Estimates for ideal, clean interfaces

According to surrogate r2SCAN+rVV10, cubic ZnS(100) with a cubic Laves phase YRh2(100) overlayer (remark: this method failed a lab check: work of separation) has a work of separation W_sep of 2.87 J/m².
According to surrogate r2SCAN+rVV10, body-centered cubic Nb(100) with a cubic MgPd(110) overlayer has a work of separation W_sep of 2.92 J/m².
At the surrogate r2SCAN+rVV10 level, orthorhombic SrHfO3(010) with a hexagonal Ru(10-10) overlayer (remark: this method failed a lab check: work of separation) shows a work of separation W_sep of 2.08 J/m².
At the surrogate r2SCAN+rVV10 level, cubic FeSi(110) with a cubic AuZn(110) overlayer (remark: this method failed a lab check: work of separation) shows a work of separation W_sep of 2.77 J/m².
At the surrogate r2SCAN+rVV10 level, cubic YIr2(111) with a hexagonal Mg(10-10) overlayer shows a work of separation W_sep of 2.87 J/m².
At the surrogate r2SCAN+rVV10 level, Pnma SrTa2O6(001) on Pm-3m SrTiO3(110) shows a work of separation W_sep of 2.23 J/m².
At the surrogate r2SCAN+rVV10 level, the interface between Rh(111) and N-terminated Ta2N(0001) (remark: this method has passed no lab check, and failed one on pairs that react) shows a work of separation W_sep of 2.85 J/m².
At the surrogate r2SCAN+rVV10 level, B2 ThTe(100) with a cubic NbO(100) overlayer shows a work of separation W_sep of 3.02 J/m².